Machine-learned estimates follow: all values approximate what the named method would give, and none is a calculation or measurement. Some random noise has been added.

For the separation energy per unit area (after relaxation, impurity kept on the side that minimizes the energy) for Ag(001) on olivine-type BeAl2O4(100) with Mn impurities at 3.1e14 cm⁻² where the two meet (remark: not checked against measurements), the ML-estimated r2SCAN value is 1.81 J/m2.
Here the interfacial work of separation for In(101) in contact with ZrO2(210) (polar orthorhombic hafnia structure) across an interface containing H at a coverage of 1.17 ML (remark: this method failed a lab check: a work of adhesion's change between two substrates) is given by ML-estimated r2SCAN+rVV10 as 0.44 J/m2.
ML-estimated HSE06 puts the binding energy (neutral pair relative to its separate neutral parts, positive if bound) for the Ta_i defect and a single Cu interstitial side by side in germanium at 0.62 eV.
For reference, the ML-estimated HSE06 neutral-pair binding energy for P substituting for Si in the first coordination shell of the Pd_i defect in ZrSiO4 is about 1.1 eV.
The ML-estimated HSE06 result for the incremental binding energy (separate cluster and interstitial minus the combined complex, all neutral) of the defect in germanium made by adding one H atom in an interstitial position to a dopant-vacancy complex of composition Al3V is 2.4 eV.
For the VRh3/Si(111) interface with B occupying one Si site (remark: an idealized interface), the ML-estimated r2SCAN interfacial dopant segregation energy is -0.3 eV.
Entry for the Al_i defect as a nearest neighbour of O substituting for As in zinc-blende GaAs: ML-estimated HSE06 neutral-pair binding energy = 2.46 eV.
For an interface between Ca5Ge3 (relaxed from COD 1525750) and Si(001) containing an extra Pt atom between lattice sites (remark: an idealized interface), we find the ML-estimated r2SCAN energy of segregation (dopant at the optimal interface site minus dopant in the semiconductor) to be -2.3 eV.
Within the ML-estimated r2SCAN approximation, the impurity-modified work of separation for an overlayer of Ag(111) on Ni2B(112) (CuAl2 structure) with an amount of B equivalent to 0.32 ML at the buried interface (remark: not checked against measurements) takes the value 2.0 J/m².
Note on the Hf_Al substitutional defect next to a single Br atom replacing O in Al2O3 (C2/m): defect binding energy (pair and separate parts all uncharged, positive means bound) with ML-estimated HSE06 is 0.0 eV.
With exchange and correlation described by ML-estimated HSE06, the defect-pair binding energy for an adsorbed Ta atom as a nearest neighbour of the Pd adatom in monolayer MoSe2 (remark: all defects neutral) is about 2.10 eV.
Applied to C at a site normally held by In and B at an interstitial site in adjacent positions in the In2O3 (Ia-3) lattice, ML-estimated HSE06 gives the neutral-pair binding energy (positive when the pair is more stable than its separate neutral parts) as about 1.8 eV.
For a complex of Ga at a site normally held by Cd and a single Nb interstitial at nearest-neighbour separation in CdTe (remark: all defects neutral), the ML-estimated HSE06 defect-defect binding energy is about 1.3 eV.
System: H substituting for O in the first coordination shell of Ti at an interstitial site in β-Ga2O3; functional: ML-estimated HSE06; pairing energy (isolated neutral defects minus neutral pair, positive if bound): 0.1 eV.
